Estimated by a model fitted to DFT

LuPd(100) (Pm-3m)/Mo3Te4(01-12) (R-3) interface / surrogate r2SCAN+rVV10 / work of separation 1.84 J/m^2
TaGe2(10-10) (P6222)/SrIn2O4(001) (Pnma) interface / surrogate r2SCAN+rVV10 (remark: this method failed a lab check: work of separation) / work of separation 1.99 J/m^2
Ti3InN(100) (Pm-3m)/HfB2(0001) (P6/mmm) interface / surrogate r2SCAN+rVV10 / work of separation 4.76 J/m^2
P6/mmm YGa2(11-20) on Fm-3m NaBr(110) / surrogate r2SCAN+rVV10 (remark: this method failed a lab check: work of separation) / work of separation 0.5 J/m^2
Fm-3m Ni(110) on Im-3m V(111) / surrogate r2SCAN+rVV10 / work of separation 5.36 J/m^2
CuSbS2(001) (Pnma)/PrOI(001) (P4/nmm) interface / surrogate r2SCAN+rVV10 / work of separation 0.22 J/m^2
YPO4(100) (I41/amd)/AgScSe2(0001) (P-3m1) interface / surrogate r2SCAN+rVV10 / work of separation 0.48 J/m^2
Ir(111) on TaSi2(0001) (C40 structure) / surrogate r2SCAN+rVV10 (remark: this method has passed no lab check, and failed one on pairs that react) / work of separation 4.99 J/m^2
ZrN(100) (Fm-3m)/PdGe(111) (Pnma) interface / surrogate r2SCAN+rVV10 / work of separation 2.04 J/m^2
interface between V(110) and cubic perovskite-type KTaO3(110) / surrogate r2SCAN+rVV10 (remark: this method failed a lab check: a work of adhesion's change between two substrates) / work of separation 2.29 J/m^2
Sn(100) (I41/amd)/RuO2(101) (P42/mnm) interface / surrogate r2SCAN+rVV10 / work of separation 1.3 J/m^2
ZrTe(10-10) (P-6m2)/InI(111) (Cmcm) interface / surrogate r2SCAN+rVV10 (remark: this method failed a lab check: work of separation) / work of separation 0.28 J/m^2